# Output of a DFT surrogate for possibly hypothetical materials (not calculations)

- orthorhombic Sc2CuSi6 (Cmmm, #65): ML-DFT-r2SCAN elastic stiffness C12 59 GPa
- Mg2BTe (Cmcm): ML-DFT-r2SCAN elastic stiffness C12 27 GPa
- orthorhombic Y8Ti6CoGe3 (Ama2, #40): ML-DFT-r2SCAN elastic stiffness C12 47 GPa
- rhombohedral V6SiF12 (R-3, #148): ML-DFT-r2SCAN elastic stiffness C12 44 GPa
- Y4Co4Sb4Te (Pmmm): ML-DFT-r2SCAN elastic stiffness C12 48 GPa
- monoclinic Au2NiSi2 (C2/m, #12): ML-DFT-r2SCAN elastic stiffness C12 117 GPa
- monoclinic NaMg3Cr6Fe2S16 (C2/m, #12): ML-DFT-r2SCAN elastic stiffness C12 44 GPa
- TiNb3C4 (Pm-3m): ML-DFT-r2SCAN elastic stiffness C12 137 GPa
- hexagonal Hf9Mo4Se (P63/mmc, #194): ML-DFT-r2SCAN elastic stiffness C12 108 GPa
- hexagonal Ba7Rh3 (P63mc, #186): ML-DFT-r2SCAN elastic stiffness C12 17 GPa
- monoclinic Zn21In3Pd20Rh4 (P2, #3): ML-DFT-r2SCAN elastic stiffness C12 126 GPa
- Y24Al8Cu3Rh (Pca21): ML-DFT-r2SCAN elastic stiffness C12 36 GPa
- cubic Ba2TbSbO6 (Fm-3m, #225): ML-DFT-r2SCAN elastic stiffness C12 72 GPa
- rhombohedral BeAg4As2 (R-3m, #166): ML-DFT-r2SCAN elastic stiffness C12 70 GPa
- Tm2Zn(SO4)2(TeO3)2 (P-1): ML-DFT-r2SCAN elastic stiffness C12 27 GPa
- hexagonal CaLaPd4Au2 (P-6m2, #187): ML-DFT-r2SCAN elastic stiffness C12 86 GPa